Machine-learning estimates, not calculations

- m-hafnium(IV) oxide, B(Hf)–Va(O) center: estimated HSE06 (remark: shallow levels aren't counted) transition level above valence band (0/-1) 4.39 eV